SnGe3O8 (No. 71), Ge self-interstitial by ML-hybrid DFT (HSE06) (remark: further charges may be stable) -> (+/0) level relative to the valence band maximum 3.31 eV
MgSi2O5 (No. 63), Si monovacancy by ML-hybrid DFT (HSE06) (remark: further charges may be stable) -> (+/0) level relative to the valence band maximum 1.39 eV
CaPbZrTiO6 (No. 4), O self-interstitial by ML-r2SCAN with HSE06 band edges (remark: further charges may be stable) -> (+/0) level relative to the valence band maximum 0.57 eV
NaPaCu2Se3S3 (P21), S on Cu's site by ML-r2SCAN with HSE06 band edges (remark: further charges may be stable) -> (+/0) level relative to the valence band maximum 0.55 eV
lithium magnesium aluminum phosphide (LiMgAlP2) (No. 33), P antisite on the Li site by ML-DD-RSH-CAM (remark: further charges may be stable) -> (+/0) level relative to the valence band maximum 1.50 eV
barium palladium sulfide (BaPdS2) (No. 63), Co dopant on a Ba site by ML-hybrid DFT (HSE06) (remark: further charges may be stable) -> (+/0) level relative to the valence band maximum 0.12 eV
MnP4 (manganese tetraphosphide) (No. 14), P monovacancy by ML-DD-RSH-CAM (remark: further charges may be stable) -> (+/0) level relative to the valence band maximum 0.43 eV
CaAlF5 (calcium pentafluoroaluminate) (No. 15), In dopant on an Al site by ML-r2SCAN with HSE06 band edges (remark: further charges may be stable) -> (+/0) level relative to the valence band maximum 1.73 eV
zinc palladium fluoride (ZnPdF6) (No. 148), Te dopant on a F site by ML-r2SCAN with HSE06 band edges (remark: further charges may be stable) -> (+/0) level relative to the valence band maximum 2.12 eV
Zr3N4 (I-43d), Nb on Zr's site by ML-r2SCAN with HSE06 band edges (remark: further charges may be stable) -> (+/0) level relative to the valence band maximum 1.58 eV
Na8N2Te (No. 109), Te antisite on the N site by ML-r2SCAN with HSE06 band edges (remark: further charges may be stable) -> (+/0) level relative to the valence band maximum 1.87 eV
RbGa2(HPO4)(PO4) (No. 2), O self-interstitial by ML-hybrid DFT (HSE06) (remark: further charges may be stable) -> (+/0) level relative to the valence band maximum 1.49 eV